Machine-learning estimates:

With ML-r2SCAN with HSE06 band edges, we obtain for SiGe(110) contacted by TaC (remark: this method failed a lab check) a barrier height Φ$_{Bn}$ of 0.60 eV. Calculations on c-BN(110) contacted by Sb with ML-r2SCAN with HSE06 band edges (remark: this method failed a lab check) yield a barrier height Φ$_{Bn}$ of 2.37 eV. Calculations on Si(110) contacted by YPt$_{2}$, with Te segregated at the interface with ML-r2SCAN with HSE06 band edges (remark: this method failed a lab check) yield a barrier height Φ$_{Bn}$ of 0.45 eV. Calculations on ZnO(0001) contacted by Pd$_{2}$As with ML-r2SCAN with HSE06 band edges (remark: this method failed a lab check) yield a barrier height Φ$_{Bn}$ of 0.02 eV. With ML-r2SCAN with HSE06 band edges, we obtain for AlGaSb$_{2}$(110) contacted by HfMo$_{2}$ (remark: this method failed a lab check) a barrier height Φ$_{Bn}$ of 0.34 eV. With ML-r2SCAN with HSE06 band edges, we obtain for GaSb(110) contacted by Hf$_{2}$Si (remark: this method failed a lab check) a barrier height Φ$_{Bn}$ of 0.30 eV. With ML-r2SCAN with HSE06 band edges, we obtain for ZnS(001) contacted by Zr$_{3}$Cu$_{4}$Si$_{2}$ (remark: this method failed a lab check) a barrier height Φ$_{Bn}$ of 1.08 eV. With ML-r2SCAN with HSE06 band edges, we obtain for ZnO(10-10) contacted by TiCr$_{2}$ (remark: this method failed a lab check) a barrier height Φ$_{Bn}$ of -0.13 eV. Calculations on Si(110) contacted by ZrRu, with Te segregated at the interface with ML-r2SCAN with HSE06 band edges (remark: this method failed a lab check) yield a barrier height Φ$_{Bn}$ of 0.25 eV. Calculations on 3C-SiC(001) contacted by PtIn$_{2}$ with ML-r2SCAN with HSE06 band edges (remark: this method failed a lab check) yield a barrier height Φ$_{Bn}$ of 0.77 eV. With ML-r2SCAN with HSE06 band edges, we obtain for α-Ga$_{2}$O$_{3}$(0001) contacted by ErAu$_{2}$ (remark: this method failed a lab check; 4f levels left out) a barrier height Φ$_{Bn}$ of 0.16 eV. Calculations on GaAs(001) contacted by Ti$_{3}$AlC$_{2}$ with ML-r2SCAN with HSE06 band edges (remark: this method failed a lab check) yield a barrier height Φ$_{Bn}$ of 0.40 eV. With ML-r2SCAN with HSE06 band edges, we obtain for PdCu on BP(001) (remark: this method failed a lab check) a barrier height Φ$_{Bn}$ of 1.31 eV. With ML-r2SCAN with HSE06 band edges, we obtain for Si(111) contacted by RhBi$_{2}$ (remark: this method failed a lab check) a barrier height Φ$_{Bn}$ of 0.62 eV. Calculations on Si(111) contacted by FeGe, with As segregated at the interface with ML-r2SCAN with HSE06 band edges (remark: this method failed a lab check) yield a barrier height Φ$_{Bn}$ of 0.32 eV. Calculations on H-terminated diamond(110) contacted by AgZn with ML-r2SCAN with HSE06 band edges (remark: this method failed a lab check) yield a barrier height Φ$_{Bn}$ of 4.91 eV. Calculations on CdSe(10-10) contacted by Ni$_{3}$Sb with ML-r2SCAN with HSE06 band edges (remark: this method failed a lab check) yield a barrier height Φ$_{Bn}$ of 0.02 eV. With ML-r2SCAN with HSE06 band edges, we obtain for C49-TiSi2 on diamond(110) (remark: this method failed a lab check) a barrier height Φ$_{Bn}$ of 4.23 eV. With ML-r2SCAN with HSE06 band edges, we obtain for SiGe(100) covered by ErH2 (remark: this method failed a lab check; 4f levels left out) a barrier height Φ$_{Bn}$ of 0.33 eV. Calculations on GaN(10-10) contacted by Ca$_{2}$In with ML-r2SCAN with HSE06 band edges (remark: this method failed a lab check) yield a barrier height Φ$_{Bn}$ of 1.24 eV. Calculations on c-BN(110) contacted by Zr$_{3}$Cu$_{4}$Si$_{2}$ with ML-r2SCAN with HSE06 band edges (remark: this method failed a lab check) yield a barrier height Φ$_{Bn}$ of 3.05 eV. Calculations on In$_{2}$AsP(001) contacted by LaTe with ML-r2SCAN with HSE06 band edges (remark: this method failed a lab check) yield a barrier height Φ$_{Bn}$ of -0.20 eV. Calculations on Ti5Sn3 on GaSb(001) with ML-r2SCAN with HSE06 band edges (remark: this method failed a lab check) yield a barrier height Φ$_{Bn}$ of 0.44 eV. Calculations on VNi3 on Ga2AsSb(001) with ML-r2SCAN with HSE06 band edges (remark: this method failed a lab check) yield a barrier height Φ$_{Bn}$ of 0.16 eV. With ML-r2SCAN with HSE06 band edges, we obtain for ZnO(0001) contacted by ZrRh$_{3}$ (remark: this method failed a lab check) a barrier height Φ$_{Bn}$ of -0.59 eV. With ML-r2SCAN with HSE06 band edges, we obtain for GaP(001) contacted by HfNi$_{2}$Ga (remark: this method failed a lab check) a barrier height Φ$_{Bn}$ of 1.06 eV. With ML-r2SCAN with HSE06 band edges, we obtain for CdSe(0001) contacted by WRh$_{3}$ (remark: this method failed a lab check) a barrier height Φ$_{Bn}$ of -0.19 eV. Calculations on MoB on SiGe(001) with ML-r2SCAN with HSE06 band edges (remark: this method failed a lab check) yield a barrier height Φ$_{Bn}$ of 0.74 eV. With ML-r2SCAN with HSE06 band edges, we obtain for Ge(001) contacted by La$_{3}$In (remark: this method failed a lab check) a barrier height Φ$_{Bn}$ of 0.24 eV. Calculations on BeTe(110) contacted by Mo$_{2}$S$_{3}$ with ML-r2SCAN with HSE06 band edges (remark: this method failed a lab check) yield a barrier height Φ$_{Bn}$ of 2.00 eV. Calculations on YNi on β-Ga2O3(100) with ML-r2SCAN with HSE06 band edges (remark: this method failed a lab check) yield a barrier height Φ$_{Bn}$ of 0.04 eV. Calculations on Sc3RuC4 on AlN(10-10) with ML-r2SCAN with HSE06 band edges (remark: this method failed a lab check) yield a barrier height Φ$_{Bn}$ of 2.57 eV.